Predictions of a model fitted to DFT for possibly hypothetical materials

ML-r²SCAN predicts that amorphous Zr83Si13Al4 oxide (remark: a learned potential made the glass) has a zero-frequency dielectric constant of 20.
ML-r2SCAN+U predicts that a MgNiTi3O8(10-14) slab [R-3m] has an ionization energy of 6.9 eV.
ML-r²SCAN gives Co/Sn site exchange in SrCoSn3 [I4mm] (charge: 0) an energy required to interchange two atoms on nearby lattice sites of 1.7 eV.
ML-r2SCAN+D4 gives As8Se3 [R-3m] an estimated band-gap energy of 0.0 eV.
ML-r²SCAN gives KLaSiTe4 [P21] an estimated band-gap energy of 1.6 eV.
ML-r2SCAN with HSE06 band edges gives O_N in Mn4P6ON12 [I-43m] (remark: further charges may be stable) an E(+/0) - E_VBM of 3.2 eV.
ML-r2SCAN+rVV10 with HSE06 band edges gives trigonal Ti3O (0001) deposited on hexagonal WSe2 (0001) (remark: this method failed a lab check) a barrier height ΦBn of 0.5 eV.
ML-r2SCAN+rVV10 gives GeP2O7NH3 [P-1] a rigidity modulus of 27 GPa.